A fitted model's guesses for real and hypothetical materials

Crystal & Symmetry & Functional & Electronic polarizability α$_{e}$ [Å³ per formula unit] \\
\hline
ZrScMoBr$_{3}$F$_{7}$ & Pnma & ML-HSE06 & 23.2 \\
NiFe$_{2}$(PS$_{4}$)$_{2}$ & Aem2 & ML-r²SCAN+U and HSE06 & 40.8 \\
Sb$_{2}$Te$_{2}$O & R3m & ML-HSE06 & 27.8 \\
K2ZnF4 & C2/m & ML-r2SCAN & 6.8 \\
Rb$_{9}$Sr$_{6}$H$_{45}$Rh$_{10}$ & P$\bar{1}$ & ML-HSE06 & 85 \\
Fr$_{3}$NbO$_{4}$ & Imm2 & ML-HSE06 & 20.7 \\
YNbO$_{3}$ & Ama2 & ML-HSE06 & 9.8 \\
barium zinc fluoride & C2/m & ML-HSE06 & 6.53 \\
Ca$_{2}$Ti$_{3}$O$_{8}$ & C2 & ML-HSE06 & 19.8 \\
MgScTaO$_{5}$ & P$\bar{1}$ & ML-HSE06 & 11.1 \\
In$_{2}$SeTe$_{2}$ & I4$_{1}$md & ML-HSE06 & 28.4 \\
Ba$_{4}$Ra$_{2}$Nb$_{3}$N$_{9}$ & Pca2$_{1}$ & ML-r2SCAN & 50.6 \\
AgSeO3 & P21/c & ML-r2SCAN & 9.9 \\
LaInGe$_{2}$O$_{7}$ & Cm & ML-r²SCAN+U and HSE06 & 16.8 \\
wurtz-stannite Li$_{2}$CdGeS$_{4}$ & - & ML-HSE06 & 21.4 \\
TmCuO$_{3}$ & Pbcm & ML-HSE06 & 8.4 \\
LiRuSiO$_{4}$ & Immm & ML-r²SCAN+U and HSE06 & 8.7 \\
AlSnTaO$_{6}$ & P$\bar{3}$1c & ML-HSE06 & 11.5 \\
Ti2Bi2SeSO5 & Pc & ML-HSE06 & 29.9 \\
K2Pd3O4 & Immm & ML-r2SCAN & 20.1 \\
Rb$_{2}$NiInAt$_{7}$ & Pnma & ML-HSE06 & 57.4 \\
RbKAg$_{2}$Po$_{2}$ & P1 & ML-r²SCAN and r²SCAN+rVV10 & 34.5 \\
NH4MnCl3 & P1 & ML-HSE06 & 12.8 \\
K2AsO3F & Pnma & ML-r2SCAN & 8.7 \\